Machine-learning estimates, not calculations

| Crystal | Method | Remark | Work of separation [J/m²] |
|---|---|---|---|
| P6/mmm HfB2(10-11) on P4mm PbTiO3(100) | estimated r2SCAN+rVV10 | this method failed a lab check: work of separation | 2 |
| orthorhombic Pd7Se4 (010)/tetragonal Mo2B (101) interface | estimated r2SCAN+rVV10 | - | 3.8 |
| cubic BaSnO3 (100)/monoclinic Gd3BiO3 (100) interface | estimated r2SCAN+rVV10 | - | 1.7 |
| Zn(0001) on YB-ended YB2(11−21) (aluminium diboride structure) | estimated r2SCAN+rVV10 | this method has passed no lab check, and failed one on pairs that react | 1.8 |
| chalcopyrite AgGaTe2 (110)/rhombohedral Sr2NI (10-14) interface | estimated r2SCAN+rVV10 | - | 0.7 |
| orthorhombic ZrPtGe (100)/hexagonal TaSi2 (10-10) interface | estimated r2SCAN+rVV10 | - | 4 |
| cubic NaBr (100)/cubic RuSe2 (100) interface | estimated r2SCAN+rVV10 | - | 0.6 |
| tetragonal KAgO (101)/cubic BaF2 (110) interface | estimated r2SCAN+rVV10 | - | 0.5 |
| cubic AuZn (110)/orthorhombic Sr2SnS4 (010) interface | estimated r2SCAN+rVV10 | this method failed a lab check: work of separation | 0.6 |
| cubic ScPt (110)/cubic ZrMo2 (111) interface | estimated r2SCAN+rVV10 | - | 3.7 |
| monoclinic TaSe3 (10-1)/cubic V3Sn (111) interface | estimated r2SCAN+rVV10 | - | 2.3 |
| palmierite-type Ba3V2O8 (01-12)/cubic Li2Te (110) interface | estimated r2SCAN+rVV10 | - | 0.6 |
| Cmcm YGe(001) on P63/mmc WSe2(0001) | estimated r2SCAN+rVV10 | this method failed a lab check: work of separation | 0.6 |
| cubic SrS (100)/chalcopyrite CuInTe2 (001) interface | estimated r2SCAN+rVV10 | - | 0.4 |
| orthorhombic FeB (001)/tetragonal BaTe2 (101) interface | estimated r2SCAN+rVV10 | this method failed a lab check: work of separation | 1.5 |
| NaCl-type TbAs (100)/body-centered cubic W (100) interface | estimated r2SCAN+rVV10 | - | 2.8 |
| orthorhombic P2O5 (100)/tetragonal AlGaAs2 (112) [zincblende (110)] interface | estimated r2SCAN+rVV10 | - | 0.2 |
| H-phase Ti2AlN (0001)/cubic SrMg (110) interface | estimated r2SCAN+rVV10 | - | 2.2 |
| hexagonal La (0001)/MAX-phase Ti2GaN (0001) interface | estimated r2SCAN+rVV10 | - | 2.8 |
| tetragonal TaMoN (001)/orthorhombic Ba2ZnSb2 (010) interface | estimated r2SCAN+rVV10 | this method failed a lab check: work of separation | 1 |
| cubic LuPd (111)/cubic AlAs (111)B interface | estimated r2SCAN+rVV10 | this method failed a lab check: work of separation | 2.4 |
| Pm-3m NbRh3(100) on P63/mmc PtSn(10-10) | estimated r2SCAN+rVV10 | - | 3 |
| Fd-3m ZnGa2O4(111) on Pnna BiNbO4(010) | estimated r2SCAN+rVV10 | - | 2.5 |
| RuAl (110) on top of WO3 (001) (monoclinic tungsten trioxide structure) | estimated r2SCAN+rVV10 | this method failed a lab check: a work of adhesion's change between two substrates | 1.1 |
| orthorhombic Y4C5 (010)/tetragonal Nb3Si2 (100) interface | estimated r2SCAN+rVV10 | - | 4.8 |
| R-3c AlF3(0001) on P63/mmc BN(0001) | estimated r2SCAN+rVV10 | - | 0.2 |
| Cmc21 Bi2SiO5(110) on Pnma BaCu2Se2(100) | estimated r2SCAN+rVV10 | - | 1 |
| Fm-3m Ir(110) on P-3m1 MgCl2(0001) | estimated r2SCAN+rVV10 | this method failed a lab check: work of separation | 0.4 |
| face-centered cubic Pd (100)/orthorhombic RbO (011) interface | estimated r2SCAN+rVV10 | this method failed a lab check: work of separation | 0.6 |
| Pm-3m TiTc(110) on Fm-3m ZrN(100) | estimated r2SCAN+rVV10 | - | 3.1 |
| Sr (001) on top of YB2 (10−11) (aluminium diboride structure) | estimated r2SCAN+rVV10 | this method has passed no lab check, and failed one on pairs that react | 1.3 |
| Pm-3n V3Si(110) on F-43m LiAlGe(110) | estimated r2SCAN+rVV10 | this method failed a lab check: work of separation | 3.2 |